Surrogate-model predictions

ML-HSE06 run on zinc-blende SiGe [F-43m], Lu on Si's site next to N on Si's site, an ordered alloy finished: Eb (positive means attraction) for EF at the VBM = 0.69 eV
ML-HSE06 run on indium gallium zinc oxide [P2/m], Re(Ga)–Sn(Zn) complex, ordered alloy structure (remark: shallow levels aren't counted) finished: (+5/+6) charge transition level above the VBM = 0.84 eV
ML-predicted HSE06 run on h-BN [P63/mmc], N on B's site next to interstitial Li finished: Eb (positive means attraction) for N(B) (q = 0) + Li(i) (q = +1) → (N(B)–Li(i)) (q = +1) = 0.67 eV
ML-estimated r2SCAN run on diamond-cubic germanium [Fd-3m], Mo(i) diffusion, q=+2 finished: migration barrier = 1.04 eV